Surrogate-model predictions

{"compound": "Y3Ge4(001) on a PdSi(111) substrate", "method": "ML-estimated r2SCAN+rVV10", "work of separation [J/m²]": 2.1}